NbS2–monolayer ZrNCl interface; ML-r2SCAN+rVV10; unrelaxed interfacial cleavage energy: 0.24 J/m^2
PdBi2–monolayer MoSe2 interface; ML-r2SCAN+rVV10; unrelaxed interfacial cleavage energy: 0.36 J/m^2
CoSi2(110)–monolayer SnO interface; ML-r2SCAN+rVV10; unrelaxed interfacial cleavage energy: 1.43 J/m^2
NiSi2(111)–monolayer GeSe interface; ML-r2SCAN+rVV10; unrelaxed interfacial cleavage energy: 1.09 J/m^2
monolayer MoTe2 on TiS2; ML-r2SCAN+rVV10; unrelaxed interfacial cleavage energy: 0.32 J/m^2
HfN(100)–monolayer PbI2 interface; ML-r2SCAN+rVV10; unrelaxed interfacial cleavage energy: 1.74 J/m^2
graphite–monolayer TiS3 interface; ML-r2SCAN+rVV10; unrelaxed interfacial cleavage energy: 0.33 J/m^2
ZrTe2–monolayer ZrS3 interface; ML-r2SCAN+rVV10; unrelaxed interfacial cleavage energy: 0.27 J/m^2
ZrN(100)–monolayer SnS2 interface; ML-r2SCAN+rVV10; unrelaxed interfacial cleavage energy: 2.96 J/m^2
Ca2N–monolayer phosphorene interface; ML-r2SCAN+rVV10; unrelaxed interfacial cleavage energy: 1.83 J/m^2
Cd(10-10)–monolayer PtS2 interface; ML-r2SCAN+rVV10; unrelaxed interfacial cleavage energy: 0.51 J/m^2
ZrC(100)–monolayer WSSe (S side down) interface; ML-r2SCAN+rVV10; unrelaxed interfacial cleavage energy: 0.54 J/m^2